Surrogate-model predictions for known or invented materials.

Within ML-DFT (r2SCAN), YScPd10Au14 (space group Pm-3m, cubic) is found to have a ρλ of 16 ×10⁻¹⁶ Ω m².

Pd4Rh5 (space group Immm, orthorhombic) was studied in ML-DFT (r2SCAN), where its ρλ equals 5.9 ×10⁻¹⁶ Ω m².

Ca2Cu3GaPt4 (space group P-4m2, tetragonal) was studied in ML-DFT (r2SCAN), where its ρλ equals 19 ×10⁻¹⁶ Ω m².

Within ML-DFT (r2SCAN), Ba2IrAl2 (space group R-3m, rhombohedral) is found to have a ρλ of 24 ×10⁻¹⁶ Ω m².

Within ML-DFT (r2SCAN), Ti2Ru5AlB2 (space group P4/mbm) is found to have a ρλ of 14 ×10⁻¹⁶ Ω m².

Within ML-DFT (r2SCAN), Mn2RhGa6 (space group C2/m, monoclinic) is found to have a ρλ of 23 ×10⁻¹⁶ Ω m².

Within ML-DFT (r2SCAN), Ca2Pd12Ge7 (space group P-3, trigonal) is found to have a ρλ of 23 ×10⁻¹⁶ Ω m².

Co5NiIr6 (space group Immm) was studied in ML-DFT (r2SCAN), where its ρλ equals 9 ×10⁻¹⁶ Ω m².

La2Pd3FeGa4 (space group P-4m2) was studied in ML-DFT (r2SCAN), where its ρλ equals 21 ×10⁻¹⁶ Ω m².

cerium(III) telluride (Ce2Te3) (space group Pnma, orthorhombic) was studied in ML-DFT (r2SCAN), where its ρλ equals 555 ×10⁻¹⁶ Ω m².

Y4AsTe3 (space group Pm-3m) was studied in ML-r2SCAN+rVV10, where its ρλ equals 17 ×10⁻¹⁶ Ω m².

Ca15CoPd4 (space group Amm2, orthorhombic) was studied in ML-DFT (r2SCAN), where its ρλ equals 37 ×10⁻¹⁶ Ω m².

Y7Zn3Ga2Ag5 (space group P-3m1, trigonal) was studied in ML-DFT (r2SCAN), where its ρλ equals 25 ×10⁻¹⁶ Ω m².

Within ML-DFT (r2SCAN), GdCu2Si2 (space group I4/mmm, tetragonal) is found to have a ρλ of 17 ×10⁻¹⁶ Ω m².

Ca8GaBi2 (space group C2/m, monoclinic) was studied in ML-DFT (r2SCAN), where its ρλ equals 54 ×10⁻¹⁶ Ω m².

Ga10Cu6Ru9W5 (space group Pbcm) was studied in ML-DFT (r2SCAN), where its ρλ equals 33 ×10⁻¹⁶ Ω m².